About these data: all values are estimated by a machine-learned model of the named method and are neither calculated nor measured. Some random noise has been added.

In the case of the N-on-Si substitution and a single Zn atom replacing Si on neighbouring sites in silicon, the association energy (energy released on pairing, with all species neutral) from estimated HSE06 is 2.59 eV.
Going by estimated HSE06, the pair binding energy for Sb substituting for Si paired with Ba on the Si sublattice at nearest-neighbour distance in Si (Fd-3m) (remark: all defects neutral) should be 1.6 eV.
Estimated r2SCAN predicts the segregation energy (best interface site versus semiconductor bulk, negative values favour pile-up) for interstitial B at the buried interface of alpha-FeSi2-covered Si(001) (remark: an idealized interface) to be -3.48 eV.
Modelling a defect pair in zircon, ZrSiO4 with the Pd_Si substitutional defect next to Pd occupying one Si site with estimated HSE06, one finds that the neutral-pair binding energy is 1.8 eV.
When the complex formed when Ru at an interstitial site joins a cluster of two Mg substituted next to a vacancy in germanium is treated with estimated HSE06, the trap binding energy (last interstitial only, all species neutral, positive if trapped) is about 1.9 eV.
Within the estimated HSE06 approximation, the neutral complex binding energy for Sc occupying one Ge site directly beside N substituting for Si in SiGe takes the value about 3.02 eV.
[estimated r2SCAN] The interfacial dopant segregation energy for interstitial B sitting between the Y5Ge3 film and the Si(001) surface (remark: an idealized interface) is -4.06 eV.
As for a defect pair in zinc-blende CdTe with P occupying one Te site next to a single vanadium atom replacing Cd, the pair binding energy (energy of the isolated neutral defects minus that of the neutral pair) with estimated HSE06 comes out at 1.8 eV.
Property: relaxed adhesion energy (work per area to split the interface, minimized over which surface keeps the impurity); system: Pt(111) bonded to α-cristobalite-type SiO2(001) with 5.6 atoms/nm² of C in between (remark: this method failed a lab check: a work of adhesion's change between two substrates); estimated r2SCAN+rVV10 value: 2.1 J/m².
Checked the estimated HSE06 pair binding energy (energy of the isolated neutral defects minus that of the neutral pair) for the nearest-neighbour pair of Br at a site normally held by O and substitutional Ba on the Ge site in GeO2 (P3121) and got about 5.58 eV.
[estimated HSE06] The trapping energy (energy released when the neutral cluster binds one more neutral interstitial) for an interstitial Ni atom added to the vacancy-dopant cluster Bi4V in Si (Fd-3m) is about 0.2 eV.
